# Values estimated by a neural network for known or invented materials

Formula	Symmetry	Method	Remark	Estimated band gap [eV]
GaVO4	R3c	ML-GW (G0W0@r²SCAN)	-	6.09
Hf₈O₁₃Se₃	No. 1	ML-hybrid DFT (HSE06)	-	3.07
Y₇Zn₂Cu₇Ag₁₀	No. 35	ML-hybrid DFT (HSE06)	-	0.00
Ni2FeS3	P3m1	ML-hybrid DFT (HSE06)	-	0.00
BaLiIn₅As₂Se₆	No. 9	ML-DD-r²SCANH with spin-orbit coupling	-	1.81
Ba₁₀Ta₅Ga₃Co₂O₃₀	No. 2	ML-hybrid DFT (HSE06)	-	3.26
Mg₆BeAl₂Sb₈	No. 2	ML-DD-r²SCANH	-	0.93
Be2PSiN4	Pc	ML-hybrid DFT (HSE06)	-	5.46
Mg₄GaNiIr₂O₁₂	No. 14	ML-hybrid DFT (HSE06)	-	0.99
HgAl₄Sb₄S	No. 160	ML-G0W0 with spin-orbit coupling	-	1.01
MgGe₂S₄	No. 5	ML-hybrid DFT (HSE06)	-	2.49
zinc tin nitride (ZnSnN₂)	No. 227	ML-hybrid DFT (HSE06)	-	1.76
InRuO₃	No. 12	ML-hybrid DFT (HSE06)	-	1.27
Ca2GeS4	I-42m	ML-HSE06 with spin-orbit coupling	-	3.85
MgTiPtZn	No. 216	ML-GW (G0W0@r²SCAN)	-	0.74
Sn3Te2S2	C2/m	ML-GW (G0W0@r²SCAN)	-	0.85
BaAg2SnCu2S2	C2	ML-hybrid DFT (HSE06)	-	0.17
Sc₂BiTe	No. 160	ML-hybrid DFT (HSE06)	-	0.00
Li5Al10Nb3Ta2N20	P21	ML-hybrid DFT (HSE06)	-	3.69
Ba7Al3N2	Cmmm	ML-hybrid DFT (HSE06)	-	0.00
C₁₂H₂₆N₂Al₁₀	No. 2	ML-hybrid DFT (HSE06)	-	4.18
PuHg₄Os₃Cl₂₄	No. 187	ML-hybrid DFT (HSE06)	-	1.17
AgThF5	C2/c	ML-hybrid DFT (HSE06)	-	5.11
PtIr₃Ga₂	No. 26	ML-hybrid DFT (HSE06)	-	0.00
C₆Cs₄N₂O₇	No. 4	ML-hybrid DFT (HSE06)	-	3.93
C₉H₁₅CoNO₇P₂	No. 9	ML-GW (G0W0@r²SCAN)	-	4.50
Nd2RuGe2	C2/m	ML-hybrid DFT (HSE06)	4f levels left out	0.00
MnAl₂Cu₂Ag₃F₁₉	No. 128	ML-DD-RSH-CAM with spin-orbit coupling	-	3.60
ordered Cs₀.₅Na₀.₅AgBr₂	No. 23	ML-hybrid DFT (HSE06)	-	2.82
KMnBrF₂	No. 62	ML-hybrid DFT (HSE06)	-	5.00
Mn3FeGe4	Pm	ML-hybrid DFT (HSE06)	-	0.00
Ba₂Be₅Si₅Pb₃O₂₀	No. 2	an ML model of an optimally tuned hybrid with spin-orbit coupling	-	6.01